Machine-learning estimates, not calculations

4H-SiC, C-Pt pair (C_Si–Pt_Si) by ML-predicted HSE06 → binding energy Eb (isolated defects minus complex) for neutral pair from neutral constituents 0.42 eV
monoclinic InGaZnO₄ (space group P2/m, #10), Al-Li pair (Al_In–Li_Zn), an ordered alloy by ML-predicted HSE06 → binding energy Eb (isolated defects minus complex) for Al_In⁰ + Li_Zn⁻ -> (Al_In-Li_Zn)⁻ 0.03 eV
cubic Sc2O3 (space group Ia-3), Al on Sc's site next to B on Sc's site by estimated HSE06 (remark: shallow levels aren't counted) → E(2+/+) - E_VBM 0.58 eV
wurtzite AlN (space group P6₃mc, #186), As-Ba pair (As_N–Ba_Al) by estimated HSE06 (remark: shallow levels aren't counted) → E_CBM - E(2+/+) 4.28 eV
zinc blende InP, W-Cu pair (W_In–Cuᵢ) by ML-HSE06 → binding energy Eb (isolated defects minus complex) for neutral pair from neutral constituents 0.42 eV
tetragonal HfSiO₄ (space group I4₁/amd, #141), Ag-C pair (Ag_Hf–C_O) by estimated HSE06 (remark: shallow levels aren't counted) → E(+/-) - E_VBM 3.03 eV
wurtzite BeO (space group P63mc), B on Be's site next to S on O's site by estimated HSE06 → binding energy Eb (isolated defects minus complex) for B_Be⁻ + S_O⁰ -> (B_Be-S_O)⁻ 1.58 eV
hexagonal GaN, Li-Y pair (Li_Ga–Y_Ga) by ML-predicted HSE06 → binding energy Eb (isolated defects minus complex) for Li_Ga⁰ + Y_Ga⁰ -> (Li_Ga-Y_Ga)⁰ 0.35 eV
θ-Al₂O₃, interstitial W diffusion, net charge +4 by ML-predicted r2SCAN → migration barrier 1.88 eV
β-Si₃N₄ (space group P6₃/m, #176), Li-Sc pair (Li_Si–Sc_Si) by ML-estimated HSE06 → binding energy Eb (isolated defects minus complex) for Li_Si²⁻ + Sc_Si⁻ -> (Li_Si-Sc_Si)³⁻ -0.71 eV
hexagonal La₂O₃, Al-Ca pair (Al_La–Ca_La) by ML-estimated HSE06 (remark: shallow levels aren't counted) → E(+/0) - E_VBM 0.81 eV
2H-MoS2 (space group P63/mmc), Mg on Mo's site next to Ta on Mo's site by ML-predicted HSE06 → binding energy Eb (isolated defects minus complex) for Mg_Mo⁰ + Ta_Mo⁻ -> (Mg_Mo-Ta_Mo)⁻ 0.25 eV
HfO2 (space group P21/c), Ru migration by the interstitial mechanism, monoclinic, charge +2 by ML-predicted HSE06 → migration barrier 3.88 eV
2H-WS₂ (space group P6₃/mmc, #194), Mn-O pair (Mnᵢ–Oᵢ) by ML-predicted HSE06 → binding energy Eb (isolated defects minus complex) for Mnᵢ²⁺ + Oᵢ⁰ -> (Mnᵢ-Oᵢ)²⁺ 0.42 eV
quartz (SiO₂) (space group P3₂21, #154), Zn-F pair (Zn_Si–Fᵢ) by ML-predicted HSE06 → binding energy Eb (isolated defects minus complex) for Zn_Si²⁻ + Fᵢ⁻ -> (Zn_Si-Fᵢ)³⁻ -1.37 eV
cubic BAs (space group F4̄3m, #216), Mo-Co pair (Mo_B–Coᵢ) by estimated HSE06 → binding energy Eb (isolated defects minus complex) for Mo_B⁰ + Coᵢ⁰ + e⁻ -> (Mo_B-Coᵢ)⁻ 0.79 eV